Estimates only: a machine-learned model predicted what each named method would give, and no value below is a calculation or measurement. Some random noise has been added.

Applied to interstitial O directly beside S occupying one O site in In2O3 (remark: all defects neutral), ML-predicted HSE06 gives the pair binding energy as about 0.1 eV.
Applied to a pair of adjacent defects in SnO2 comprising an extra S atom between lattice sites and Mn substituting for Sn, ML-predicted HSE06 gives the neutral-state binding energy as about 1.70 eV.
What does ML-predicted HSE06 give for the pairing energy (isolated neutral defects minus neutral pair, positive if bound) of one O atom in an interstitial position directly beside an interstitial Zn atom in θ-Al2O3? about 3.21 eV.
Applied to a pair of adjacent defects in GaN (P63mc) comprising the Mg-on-Ga substitution and the vanadium interstitial, ML-predicted HSE06 gives the binding energy (energy released when two neutral defects form a neutral pair) as 4.2 eV.
The table lists the ML-predicted HSE06 pair binding strength (energy by which the neutral pair lies below its separate neutral constituents) for the nearest-neighbour pair of one Sb atom in place of a host As atom and the Al-on-Ga substitution in In0.5Ga0.5As, with In and Ga in alternate (001) planes (the real alloy is mostly random) as 0.37 eV.
For a single Be atom replacing W and Ga occupying one W site on neighbouring sites in WS2 (P63/mmc), we find the ML-predicted HSE06 neutral-pair binding energy to be 0.77 eV.
Our ML-predicted HSE06 estimate of the complex binding energy (sum of the two neutral formation energies minus that of the neutral pair) for one O atom in place of a host Mo atom adjacent to S substituting for Mo in monolayer MoTe2 is about 1.2 eV.
With the ML-predicted HSE06 functional, the neutral-state binding energy for one Hf atom in place of a host W atom and the Zn adatom on neighbouring sites in monolayer WS2 works out to 2.1 eV.
The short answer is that the ML-predicted HSE06 binding energy for a defect pair in ZnO with a single vanadium interstitial next to interstitial Pd (remark: all defects neutral) is 1.81 eV.
The ML-predicted HSE06 result for the pair binding energy (energy of the isolated neutral defects minus that of the neutral pair) of the Zn_i defect in the first coordination shell of Se substituting for O in tetragonal SrTiO3 is about 0.77 eV.
Note that the ML-predicted HSE06 pair dissociation energy (energy needed to split the neutral pair into isolated neutral defects) for a pair of adjacent defects in TiO2 (I41/amd) comprising an extra Ta atom between lattice sites and Ca on the Ti sublattice is 4.68 eV.
In this work, the binding energy (cost of moving the two defects far apart, all species neutral) for H at a site normally held by O and the As-on-Si substitution on neighbouring sites in α-quartz SiO2 at the ML-predicted HSE06 level is 4.54 eV.
With the ML-predicted HSE06 functional, the pairwise binding energy for a complex of the Cr_i defect and a vacancy on the P sublattice at nearest-neighbour separation in InP (F-43m) (remark: all defects neutral) works out to about 2.1 eV.
For the pair binding strength (energy by which the neutral pair lies below its separate neutral constituents) of F on the C sublattice in the first coordination shell of the Cr_i defect in 4H-SiC, ML-predicted HSE06 yields 3.1 eV.
The ML-predicted HSE06 pair binding strength (energy by which the neutral pair lies below its separate neutral constituents) for Ta at a site normally held by Ga and S on the As sublattice in adjacent positions in the In0.5Ga0.5As, with In and Ga in alternate (001) planes (the real alloy is mostly random) lattice is 0.5 eV.
